Estimates for ideal, clean interfaces

- strontium yttrium oxide (001)/Ca3SnO(110) junction: ML-r2SCAN+rVV10 separation work 0.97 J/m²
- yttrium(0001)/baddeleyite-type hafnium oxide (−111): ML-r2SCAN+rVV10 (remark: this method failed a lab check: a work of adhesion's change between two substrates) ideal work of separation (W_sep) 1.95 J/m²
- ZrW2(100)/holmium arsenide (100) junction: ML-r2SCAN+rVV10 separation work 2.46 J/m²
- tungsten mononitride (10-10)/ScAuSn(100) junction: ML-r2SCAN+rVV10 (remark: this method failed a lab check: work of separation) separation work 1.39 J/m²
- Pm-3m LiTl(110) on Im-3m V(110): ML-r2SCAN+rVV10 separation work 2.49 J/m²
- SrNbO3(100)/LiPd(10-10) junction: ML-r2SCAN+rVV10 separation work 2.61 J/m²
- rhenium(10-10)/silver subfluoride (10-10) junction: ML-r2SCAN+rVV10 separation work 2.55 J/m²
- P-6m2 NbN(10-10) on Pm-3m MgAu(111): ML-r2SCAN+rVV10 separation work 1.68 J/m²